Neural-network predictions for known or invented materials

Formula, Space group, Case, Theory, Result
MoNiO4(001) surface, C2/m, -, an ML model of the study of adsorption in HSE06 (starting from r²SCAN's structures), hybrid-DFT (HSE06) adsorption energy for *H -0.14 eV
Bi3O2(01-12) surface, R-3c, -, ML-RPBE, "COOH adsorption energy using the revised PBE functional of Hammer, Hansen and Nørskov -0.18 eV"
TaPd5Ni, Cmcm, (001) surface, ML-RPBE, "OH adsorption energy using the revised PBE functional of Hammer, Hansen and Nørskov -0.22 eV"
BaVB2O6(11-20) surface, R-3, -, an ML model of the study of adsorption in HSE06 (starting from r²SCAN+rVV10's structures), hybrid-DFT (HSE06) adsorption energy for *S 0.47 eV
Ga4Nb2C5(01-18) surface, R-3m, -, ML-RPBE, DFT-RPBE adsorption energy E_ads of H -0.67 eV
La6Rh(0001) surface, R-3, -, ML-RPBE, DFT-RPBE adsorption energy E_ads of N -2.26 eV
AsPtIn(100) surface, P2_13, -, ML-DFT-r2SCAN, hydrogen adsorption energy calculated with the r²SCAN functional -0.22 eV
CuCo2IrTe6, P-31m, (0001) surface, ML-RPBE, "OH adsorption energy using the revised PBE functional of Hammer, Hansen and Nørskov 0.67 eV"